# Surrogate-model predictions for real and hypothetical materials

According to ML-r²SCAN, orthorhombic Bi₂Sn₆S₉ in Cmcm, no. 63 has a r2SCAN gap without SOC of 0.26 eV.

According to ML-r²SCAN, K3Sc2RhO6 in C2/m has a r2SCAN gap without SOC of 2.47 eV.

At the ML-r²SCAN level, YSc3O6 in P32 shows a r2SCAN gap without SOC of 4.30 eV.

At the ML-r²SCAN level, monoclinic H₁₇RhC₁₀S₆N₂ in C2/m, no. 12 shows a r2SCAN gap without SOC of 1.28 eV.